Calculated results with some random noise added

crystal & symmetry & case & theory & remark & result \\
\hline
alpha-quartz GeO2 & - & Y on Ge's site next to a vacancy of O & approximate HSE06 & Y_Ge can rearrange into a lower defect & binding energy (attraction positive) for Y_Ge(-1) + v_O(+2) → Y_Ge–v_O(+1) 2.66 eV \\
polar orthorhombic HfO2 & - & N in place of one O atom beside an Al_Hf substitution & approximate HSE06 & - & pair binding energy for a Fermi level at the conduction band's bottom -0.33 eV \\
In0.5Ga0.5As, with In and Ga in alternate (001) planes (the real alloy is mostly random) & - & C_As substitutional defect and Te occupying one As site on neighbouring sites & approximate HSE06 & - & neutral binding energy 1.18 eV \\
InGaZnO4 & P2/m & single Zn atom replacing Ga paired with an interstitial H atom at nearest-neighbour distance, an ordered alloy & approximate HSE06 & - & energy released by the reaction Zn_Ga(0) + H_i(+1) → Zn_Ga–H_i(+1) -0.07 eV \\
wurtzite ZnO & - & Si substituting for Zn next to substitutional Ag on the Zn site & approximate HSE06 & - & E_B (neutral) 2.97 eV \\
diamond (C) & - & Be atom occupying a C site next to a vacant C site & approximate HSE06 & - & stabilization energy of the pair in Be_C(-2) + v_C(0) → Be_C–v_C(-2) 3.88 eV \\
hafnon, HfSiO4 & - & vacancy of O next to a vacancy of Si & approximate HSE06 & v_O–v_Si can rearrange into a lower defect; v_Si(-4) may not be converged; v_Si can rearrange into a lower defect & binding energy (positive if they attract) (v_O(+2) + v_Si(-4) → v_O–v_Si(-2)) 5.59 eV \\
hexagonal La2O3 & P-3m1 & nearest-neighbor pair of an oxygen interstitial and an Al_La substitution & approximate HSE06 & - & pair binding energy at total charge -2 0.68 eV \\